Values estimated by a neural network for real and hypothetical materials (not calculations).

With ML-r2SCAN, we obtain for BaRh2MgAs [P21/m] an ωp of 2.84 eV.

Calculations on In3Tb10Sb3 [P-62m] with ML-r²SCAN, from the Fermi surface yield a mean free-carrier plasma frequency ωpl of 1.69 eV.